Calculated results with some random noise added

monoclinic HfO2 (space group P21/c), N atom occupying an O site paired with substitutional Sn on the Hf sublattice; approximate HSE06 (remark: some electrons of N_O–Sn_Hf(-3) may be the host's own); binding energy (attraction positive) for N_O(-1) + Sn_Hf(-2) → N_O–Sn_Hf(-3) -0.6 eV